These calculated values have been blurred a little, so none is exact.

Going by approximate r2SCAN meta-GGA, the three-dimensional diffusion barrier (upper limit) for Ta migration by the vacancy mechanism in HfO2 (P21/c, monoclinic, on Hf's site, paired with a vacancy of Hf, charge -3) should be 4.28 eV.
Result for interstitial He diffusion in trigonal lanthanum sesquioxide (P$\bar{3}$m1, hexagonal, neutral charge state) (remark: The lowest form's or the saddle's largest moves, in the smaller cell and then in HSE06, add up to over 0.8 Å, so HSE06's value is less sure), approximate r2SCAN meta-GGA level, three-dimensional diffusion barrier (upper limit): about 2.02 eV.
Note that the approximate r2SCAN meta-GGA three-dimensional diffusion barrier (upper limit) for interstitial N diffusion in monoclinic aluminum(III) oxide (C2/m, θ-phase, 1- charge state) is about 3.1 eV.
Checked the approximate r2SCAN meta-GGA three-dimensional diffusion barrier (upper limit) for Cr migration by the interstitial mechanism in YF3 (Pnma, orthorhombic, charge +3, unpaired electrons: 3) (remark: The lowest form's or the saddle's largest moves, in the smaller cell and then in HSE06, add up to over 0.8 Å, so HSE06's value is less sure) and got 2.3 eV.
For interstitial Mn diffusion in monoclinic zirconium(IV) oxide (P2$_1$/c, monoclinic, 2+ charge state, unpaired electrons: 3) (remark: If the spin changes on the way, to 5 unpaired electrons, the barrier in r2SCAN could be as low as 2.84 eV; If the spin changes on the way, to 5 unpaired electrons, the barrier in HSE06 could be as low as 2.46 eV), the three-dimensional diffusion barrier (upper limit) at the approximate r2SCAN meta-GGA level of theory is 3.46 eV.
Next is interstitial Co diffusion in tetragonal hafnium(IV) silicate (I4$_1$/amd, zircon-type, neutral charge state, unpaired electrons: 1), where approximate r2SCAN meta-GGA puts the three-dimensional diffusion barrier (upper limit) at 2.05 eV.
